Output of a DFT surrogate for possibly hypothetical materials (not calculations):

[ML-r2SCAN meta-GGA] film of LaSe on BeTe(001): interfacial energy γ = -0.24 J/m^2
[ML-r2SCAN+rVV10 with HSE06 band edges] Ni(001)–PbF2(110) interface: n-type SBH = 2.39 eV